Estimates from a network trained on simulations for materials that may not exist (not first-principles results).

amorphous Be2B2O5 on 4H-SiC by ML-r²SCAN with hybrid band edges (remark: a learned potential made the glass; this method failed a lab check) -> band offset CBM(Be$_2$B$_2$O$_5$) − CBM(4H-SiC) 2.70 eV
amorphous Y0.8Pr0.2O1.5 on InGaAs2 by ML-r²SCAN with hybrid band edges (remark: a learned potential made the glass; this method failed a lab check; 4f levels left out) -> band offset CBM(Y$_{0.8}$Pr$_{0.2}$O$_{1.5}$) − CBM(InGaAs$_2$) 2.54 eV
Nb$_{0.8}$Zn$_{0.2}$O$_{1.6}$N$_{0.4}$ on an InGaAs$_2$ substrate by ML-r²SCAN with hybrid band edges (remark: a learned potential made the glass; this method failed a lab check) -> band offset CBM(Nb$_{0.8}$Zn$_{0.2}$O$_{1.6}$N$_{0.4}$) − CBM(InGaAs$_2$) 1.29 eV
Be$_{0.6}$P$_{0.4}$N$_{1.6}$ on a GaN substrate by ML-r²SCAN with hybrid band edges (remark: a learned potential made the glass; this method failed a lab check) -> band offset CBM(Be$_{0.6}$P$_{0.4}$N$_{1.6}$) − CBM(GaN) 2.20 eV
Tm$_{0.7}$In$_{0.3}$O$_{1.5}$ on a GaN substrate by ML-r²SCAN with hybrid band edges (remark: a learned potential made the glass; this method failed a lab check; 4f levels left out) -> band offset CBM(Tm$_{0.7}$In$_{0.3}$O$_{1.5}$) − CBM(GaN) 0.00 eV
amorphous Hf0.8Si0.2O1.22N0.52 on GaN by ML-r²SCAN with hybrid band edges (remark: a learned potential made the glass; this method failed a lab check) -> band offset CBM(Hf$_{0.8}$Si$_{0.2}$O$_{1.22}$N$_{0.52}$) − CBM(GaN) 1.51 eV
Si$_{0.9}$P$_{0.1}$O$_{1.76}$N$_{0.2}$ on a 4H-SiC substrate by ML-r²SCAN with hybrid band edges (remark: a learned potential made the glass; this method failed a lab check) -> band offset CBM(Si$_{0.9}$P$_{0.1}$O$_{1.76}$N$_{0.2}$) − CBM(4H-SiC) 3.11 eV
Zn$_{0.6}$Y$_{0.4}$O$_{1.2}$ on a 3C-SiC substrate by ML-r²SCAN with hybrid band edges (remark: a learned potential made the glass; this method failed a lab check) -> band offset CBM(Zn$_{0.6}$Y$_{0.4}$O$_{1.2}$) − CBM(3C-SiC) 1.03 eV
Nb$_{0.7}$Al$_{0.3}$O$_{2.2}$ on a Ge substrate by ML-r²SCAN with hybrid band edges (remark: a learned potential made the glass; this method failed a lab check) -> band offset CBM(Nb$_{0.7}$Al$_{0.3}$O$_{2.2}$) − CBM(Ge) 1.35 eV
Al$_{0.5}$Si$_{0.5}$N$_{1.17}$ on a Si substrate by ML-r²SCAN with hybrid band edges (remark: a learned potential made the glass; this method failed a lab check) -> band offset CBM(Al$_{0.5}$Si$_{0.5}$N$_{1.17}$) − CBM(Si) 1.26 eV
La$_{0.6}$Zr$_{0.4}$O$_{1.7}$ on a monolayer WS$_2$ substrate by ML-r²SCAN with hybrid band edges (remark: a learned potential made the glass; this method failed a lab check) -> band offset CBM(La$_{0.6}$Zr$_{0.4}$O$_{1.7}$) − CBM(WS$_2$) 3.10 eV
amorphous La0.8Nb0.2O1.7 on monolayer WSe2 by ML-r²SCAN with hybrid band edges (remark: a learned potential made the glass; this method failed a lab check) -> band offset CBM(La$_{0.8}$Nb$_{0.2}$O$_{1.7}$) − CBM(WSe$_2$) 2.71 eV
Ga$_{0.6}$Al$_{0.4}$O$_{1.5}$ on a Ge substrate by ML-r²SCAN with hybrid band edges (remark: a learned potential made the glass; this method failed a lab check) -> band offset CBM(Ga$_{0.6}$Al$_{0.4}$O$_{1.5}$) − CBM(Ge) 1.02 eV
Ti$_x$Si$_{1-x}$O$_2$ (x = 0.9) on a GaN substrate by ML-r²SCAN with hybrid band edges (remark: a learned potential made the glass; this method failed a lab check) -> band offset CBM(Ti$_{0.9}$Si$_{0.1}$O$_2$) − CBM(GaN) 0.78 eV
La$_{0.6}$Hf$_{0.4}$O$_{1.7}$ on an In$_2$AsP substrate by ML-r²SCAN with hybrid band edges (remark: a learned potential made the glass; this method failed a lab check) -> band offset CBM(La$_{0.6}$Hf$_{0.4}$O$_{1.7}$) − CBM(In$_2$AsP) 3.03 eV
Zn$_{0.9}$Al$_{0.1}$O$_{1.05}$ on a Si substrate by ML-r²SCAN with hybrid band edges (remark: a learned potential made the glass; this method failed a lab check) -> band offset CBM(Zn$_{0.9}$Al$_{0.1}$O$_{1.05}$) − CBM(Si) -0.73 eV
Ge$_{0.9}$Ta$_{0.1}$O$_{2.05}$ on a GaN substrate by ML-r²SCAN with hybrid band edges (remark: a learned potential made the glass; this method failed a lab check) -> band offset CBM(Ge$_{0.9}$Ta$_{0.1}$O$_{2.05}$) − CBM(GaN) 1.10 eV
amorphous Ta2Zr2O9 on monolayer WS2 by ML-r²SCAN with hybrid band edges (remark: a learned potential made the glass; this method failed a lab check) -> band offset CBM(Ta$_2$Zr$_2$O$_9$) − CBM(WS$_2$) 0.97 eV
Ta$_2$Sn$_2$O$_9$ on a Si substrate by ML-r²SCAN with hybrid band edges (remark: a learned potential made the glass; this method failed a lab check) -> band offset CBM(Ta$_2$Sn$_2$O$_9$) − CBM(Si) 0.12 eV
Ti$_x$Zr$_{1-x}$O$_2$ (x = 0.9) on a Ge substrate by ML-r²SCAN with hybrid band edges (remark: a learned potential made the glass; this method failed a lab check) -> band offset CBM(Ti$_{0.9}$Zr$_{0.1}$O$_2$) − CBM(Ge) 1.13 eV
amorphous Hf0.7La0.3O1.85 on SiGe3 by ML-r²SCAN with hybrid band edges (remark: a learned potential made the glass; this method failed a lab check) -> band offset CBM(Hf$_{0.7}$La$_{0.3}$O$_{1.85}$) − CBM(SiGe$_3$) 2.49 eV
Si$_{0.9}$Tb$_{0.1}$O$_{1.19}$N$_{0.51}$ on a GaN substrate by ML-r²SCAN with hybrid band edges (remark: a learned potential made the glass; this method failed a lab check; 4f levels left out) -> band offset CBM(Si$_{0.9}$Tb$_{0.1}$O$_{1.19}$N$_{0.51}$) − CBM(GaN) 3.16 eV
Si$_{0.7}$Nb$_{0.3}$O$_{1.56}$N$_{0.39}$ on a GaAs substrate by ML-r²SCAN with hybrid band edges (remark: a learned potential made the glass; this method failed a lab check) -> band offset CBM(Si$_{0.7}$Nb$_{0.3}$O$_{1.56}$N$_{0.39}$) − CBM(GaAs) 1.50 eV
Ho$_{0.9}$Ti$_{0.1}$O$_{1.55}$ on a GaN substrate by ML-r²SCAN with hybrid band edges (remark: a learned potential made the glass; this method failed a lab check; 4f levels left out) -> band offset CBM(Ho$_{0.9}$Ti$_{0.1}$O$_{1.55}$) − CBM(GaN) 1.44 eV
amorphous Si0.8Pr0.2O1.9 on monolayer WSe2 by ML-r²SCAN with hybrid band edges (remark: a learned potential made the glass; this method failed a lab check; 4f levels left out) -> band offset CBM(Si$_{0.8}$Pr$_{0.2}$O$_{1.9}$) − CBM(WSe$_2$) 2.04 eV
Ti$_{0.8}$Nb$_{0.2}$O$_{2.1}$ on a Si substrate by ML-r²SCAN with hybrid band edges (remark: a learned potential made the glass; this method failed a lab check) -> band offset CBM(Ti$_{0.8}$Nb$_{0.2}$O$_{2.1}$) − CBM(Si) 0.12 eV
B$_{0.6}$P$_{0.4}$O$_{1.9}$ on a 4H-SiC substrate by ML-r²SCAN with hybrid band edges (remark: a learned potential made the glass; this method failed a lab check) -> band offset CBM(B$_{0.6}$P$_{0.4}$O$_{1.9}$) − CBM(4H-SiC) 4.42 eV
Dy$_{0.9}$Zn$_{0.1}$O$_{1.45}$ on an InGaAs$_2$ substrate by ML-r²SCAN with hybrid band edges (remark: a learned potential made the glass; this method failed a lab check; 4f levels left out) -> band offset CBM(Dy$_{0.9}$Zn$_{0.1}$O$_{1.45}$) − CBM(InGaAs$_2$) 2.31 eV
Al$_2$Si$_2$O$_7$ on a monolayer MoS$_2$ substrate by ML-r²SCAN with hybrid band edges (remark: a learned potential made the glass; this method failed a lab check) -> band offset CBM(Al$_2$Si$_2$O$_7$) − CBM(MoS$_2$) 2.61 eV
Sr$_{0.5}$Ta$_{0.5}$O$_{1.5}$N$_{0.17}$ on a GaSb substrate by ML-r²SCAN with hybrid band edges (remark: a learned potential made the glass; this method failed a lab check) -> band offset CBM(Sr$_{0.5}$Ta$_{0.5}$O$_{1.5}$N$_{0.17}$) − CBM(GaSb) 2.00 eV
amorphous Ti0.7Zr0.3O1.45As0.36 on monolayer WSe2 by ML-r²SCAN with hybrid band edges (remark: a learned potential made the glass; this method failed a lab check) -> band offset CBM(Ti$_{0.7}$Zr$_{0.3}$O$_{1.45}$As$_{0.36}$) − CBM(WSe$_2$) 0.24 eV
Nb$_{0.9}$Er$_{0.1}$O$_{2.4}$ on a GaN substrate by ML-r²SCAN with hybrid band edges (remark: a learned potential made the glass; this method failed a lab check; 4f levels left out) -> band offset CBM(Nb$_{0.9}$Er$_{0.1}$O$_{2.4}$) − CBM(GaN) 0.84 eV